Estimated by a model fitted to DFT

compound & system & functional & remark & transition level above valence band (+2/+1) [eV] \\
\hline
corundum (aluminum oxide) & interstitial Co atom next to Ca incorporated on the Al sublattice & ML-predicted HSE06 & shallow levels aren't counted & 1.34 \\